Throughout this document, values are a machine-learned model's estimates of what the named functional would produce, not calculations or measurements. Some random noise has been added.

The short answer is that the ML-r2SCAN segregation energy (dopant energy at the best interface site minus that inside the semiconductor) for one H atom in an interstitial position located at the Si(111)/NbPt2 boundary (remark: an idealized interface) is -0.6 eV.
The neutral-pair binding energy (positive when the pair is more stable than its separate neutral parts) obtained with ML-HSE06 for a defect pair in SiGe with a single Pd interstitial next to Cr at an interstitial site is about 0.9 eV.
We report the ML-r2SCAN segregation energy (final minus initial energy as the dopant leaves the semiconductor interior for the best interface site) for an extra N atom between lattice sites at the Si(111) face beneath a layer of Mo3Ga (relaxed from COD 4003990) (remark: an idealized interface) as about -2.17 eV.
The ML-HSE06 number for the binding energy (cost of moving the two defects far apart, all species neutral) of an interstitial Mn atom in the first coordination shell of the C interstitial in wurtzite ZnO is about 3.61 eV.
For the first-neighbour pair formed by Ba substituting for Te and the Te vacancy in monolayer MoTe2, ML-HSE06 gives the pairing energy (isolated neutral defects minus neutral pair, positive if bound) as about 0.4 eV.
The value we adopt for the ML-HSE06 vacancy-dopant cluster binding energy (amount by which the neutral cluster lies below all its isolated neutral parts) of a vacancy decorated with two B and one N on adjacent substitutional sites in silicon is 3.66 eV.
Based on ML-HSE06, the pair stabilization energy (energy saved by combining two neutral defects into a neutral complex) for the first-neighbour pair formed by the F interstitial and one As atom in place of a host C atom in 3C-SiC is estimated at about 2.2 eV.
The ML-HSE06 prediction for the pair stabilization energy (energy saved by combining two neutral defects into a neutral complex) of substitutional Zn on the Ge site and the Ni interstitial on neighbouring sites in Ge is 1.17 eV.
With exchange and correlation described by ML-r2SCAN, the interfacial segregation energy (energy at the preferred interface site, taking the semiconductor interior as zero) for interstitial Pd at the interface that Si(001) forms with Zn (remark: an idealized interface) is about -2.0 eV.
The ML-r2SCAN+rVV10 prediction for the relaxed work of separation (impurity left on the energetically preferred surface) of an interface holding a sheet density of 8.2e14 P atoms per cm² between In(101) and ζ-Fe2N-type Mo2C(111) (remark: this method has passed no lab check, and failed one on pairs that react) is about 1.11 J/m2.
Result for rock salt-type HfC(001) covered first with S at 8.2 atoms per nm² and then with W(110) (remark: not checked against measurements), ML-r2SCAN level, work of separation (relaxed separated slabs minus the joined interface, per unit area, with the impurity on its preferred side): 0.12 J/m2.
Applied to the S-on-O substitution paired with one Nb atom in an interstitial position at nearest-neighbour distance in TiO2 (I41/amd), ML-HSE06 gives the defect binding energy (pair and separate parts all uncharged, positive means bound) as about 0.6 eV.
For reference, the ML-HSE06 neutral-state binding energy for one Au atom in place of a host W atom immediately neighbouring one Cl atom adsorbed on the sheet in monolayer WS2 is 1.4 eV.
The table lists the ML-r2SCAN minimum segregation energy (interface minus semiconductor interior, at the most favourable site) for Zn at a site normally held by Si placed at the amorphous Tb2O3-on-Si(001) interface (remark: an idealized interface; a learned potential made the glass) as -1.3 eV.
Here the segregation energy (minimum dopant energy over interface sites minus its energy within the semiconductor) for the Sn_Si substitutional defect placed at the Pd5In3-on-Si(111) interface (remark: an idealized interface) is given by ML-r2SCAN as -0.6 eV.
[ML-HSE06] The pair stabilization energy (energy saved by combining two neutral defects into a neutral complex) for Si on the S sublattice directly beside the Ge-on-W substitution in monolayer WS2 is 1.5 eV.
For one F atom in an interstitial position with Ag substituting for Si as its nearest neighbour in SiGe, ordered as zinc blende (the real alloy is random), ML-HSE06 gives the pairing energy (isolated neutral defects minus neutral pair, positive if bound) as about 0.46 eV.
For the interface between Ag(111) and baddeleyite-type ZrO2(-111) containing O at a dose of 6.0e14 cm^-2 (remark: not checked against measurements), the relaxed work of separation (impurity left on the energetically preferred surface) at the ML-r2SCAN level of theory is 0.87 J/m².
